Cd$_3$Te$_2$S (P3m1, #156), $\mathrm{Y_{Cd}}$ | an ML model of the study of a defect (r2SCAN+rVV10, against HSE06's band edges) (remark: further charges may be stable) | defect formation energy (DFE) with E$_F$ at the center of the band gap, under defect-favoring growth conditions: 0.9 eV
lithium aluminum hexafluoride (Pna2$_1$, #33), $\mathrm{V_{Li}}$, growth conditions giving the lowest defect formation energy | ML-r2SCAN with HSE06 band edges (remark: further charges may be stable) | formation energy for E$_F$ in the middle of the band gap: -1.5 eV
CaAl2Si2O8 (P-1), F on O's site, in the growth that favours it most | ML-r2SCAN with HSE06 band edges (remark: further charges may be stable) | formation energy for E$_F$ in the middle of the band gap: 0.5 eV
scandium sesquioxide (Ia$\bar{3}$, #206), $\mathrm{Zn_{Sc}}$, growth conditions giving the lowest defect formation energy | ML-r2SCAN with HSE06 band edges (remark: further charges may be stable) | formation energy for E$_F$ in the middle of the band gap: 0.3 eV
silicon(IV) sulfide (I$\bar{4}$2d, #122), $\mathrm{B_{Si}}$, growth conditions giving the lowest defect formation energy | ML-r2SCAN with HSE06 band edges (remark: further charges may be stable) | formation energy for E$_F$ in the middle of the band gap: 0.5 eV
BaHfGe3O9 (P-6c2), Ge on Hf's site, in the growth that favours it most | ML-r2SCAN with HSE06 band edges (remark: further charges may be stable) | formation energy for E$_F$ in the middle of the band gap: 0.6 eV
copper germanium sulphide (Fdd2, #43), $\mathrm{V_{S}}$, growth conditions giving the lowest defect formation energy | ML-r2SCAN with HSE06 band edges (remark: further charges may be stable) | formation energy for E$_F$ in the middle of the band gap: 1.0 eV
BeInGaO$_4$ (Pnma, #62), $\mathrm{Rh_{i}}$ | an ML model of the study of a defect (r2SCAN, against HSE06's band edges) (remark: further charges may be stable) | defect formation energy (DFE) with E$_F$ at the center of the band gap, under defect-favoring growth conditions: 3.8 eV
Pb$_5$ZrPd$_4$O$_{15}$ (Cmm2, #35), $\mathrm{Zr_{Pd}}$, growth conditions giving the lowest defect formation energy | ML-r2SCAN with HSE06 band edges (remark: further charges may be stable) | formation energy for E$_F$ in the middle of the band gap: 0.2 eV
La4Si2O7Se3 (I41/amd), Cl on Se's site, in the growth that favours it most | ML-r2SCAN with HSE06 band edges (remark: further charges may be stable) | formation energy for E$_F$ in the middle of the band gap: 0.0 eV
PtO(SeO4) (P-1), Ta on O's site, in the growth that favours it most | ML-r2SCAN with HSE06 band edges (remark: further charges may be stable) | formation energy for E$_F$ in the middle of the band gap: 6.9 eV
Cu$_2$Ga$_2$Te$_3$S (C2, #5), $\mathrm{F_{Te}}$, growth conditions giving the lowest defect formation energy | ML-r2SCAN+rVV10 with HSE06 band edges (remark: further charges may be stable) | formation energy for E$_F$ in the middle of the band gap: 1.9 eV
Rb$_3$BiO (Cm, #8), $\mathrm{Fe_{i}}$ | an ML model of the study of a defect (r2SCAN+rVV10, against HSE06's band edges) (remark: further charges may be stable) | defect formation energy (DFE) with E$_F$ at the center of the band gap, under defect-favoring growth conditions: 3.0 eV
TiS2 (R-3m), Bi on S's site, in the growth that favours it most | ML-r2SCAN+rVV10 with HSE06 band edges (remark: further charges may be stable) | formation energy for E$_F$ in the middle of the band gap: 1.9 eV
K$_3$Ac$_2$BiS$_6$ (C2/m, #12), $\mathrm{V_{Ac}}$, growth conditions giving the lowest defect formation energy | ML-r2SCAN with HSE06 band edges (remark: further charges may be stable) | formation energy for E$_F$ in the middle of the band gap: 1.2 eV
CsScO$_2$ (P6$_3$/mmc, #194), $\mathrm{Sc_{i}}$, growth conditions giving the lowest defect formation energy | ML-r2SCAN with HSE06 band edges (remark: further charges may be stable) | formation energy for E$_F$ in the middle of the band gap: 3.5 eV
Bi$_2$CuO$_6$Sb (P2$_1$/c, no. 14), F replacing O (F$_\text{O}$), at the defect's most favorable μ limit | ML-r2SCAN with HSE06 band edges (remark: further charges may be stable) | formation energy for E$_F$ in the middle of the band gap: 0.8 eV
HgBe7Te8 (P1), interstitial H | an ML model of the study of a defect (r2SCAN, against HSE06's band edges) (remark: further charges may be stable) | defect formation energy (DFE) with E$_F$ at the center of the band gap, under defect-favoring growth conditions: 1.6 eV
diniobium pentoxide (C2/c, #15), $\mathrm{H_{i}}$ | an ML model of the study of a defect (r2SCAN, against HSE06's band edges, with one trapped carrier's self-interaction removed) (remark: further charges may be stable) | defect formation energy (DFE) with E$_F$ at the center of the band gap, under defect-favoring growth conditions: -0.6 eV
Y$_2$Mo$_4$O$_{15}$ (P2$_1$/c, #14), $\mathrm{Nd_{Mo}}$, growth conditions giving the lowest defect formation energy | ML-r2SCAN with HSE06 band edges (remark: further charges may be stable) | formation energy for E$_F$ in the middle of the band gap: 5.5 eV
Mg$_2$OS (I$\bar{4}$2d, #122), $\mathrm{N_{O}}$, growth conditions giving the lowest defect formation energy | ML-r2SCAN with HSE06 band edges (remark: further charges may be stable) | formation energy for E$_F$ in the middle of the band gap: 1.6 eV
AgSi2As3 (Cc), Ge on As's site | an ML model of the study of a defect (r2SCAN, against HSE06's band edges) (remark: further charges may be stable) | defect formation energy (DFE) with E$_F$ at the center of the band gap, under defect-favoring growth conditions: 0.4 eV
CaZn4Te4Se (Imm2), Te vacancy, in the growth that favours it most | ML-r2SCAN+rVV10 with HSE06 band edges (remark: further charges may be stable) | formation energy for E$_F$ in the middle of the band gap: 2.3 eV
Ba$_3$(FeSe$_3$)As (P6$_3$/mmc, #194), $\mathrm{H_{i}}$, growth conditions giving the lowest defect formation energy | ML-r2SCAN with HSE06 band edges (remark: further charges may be stable) | formation energy for E$_F$ in the middle of the band gap: 1.2 eV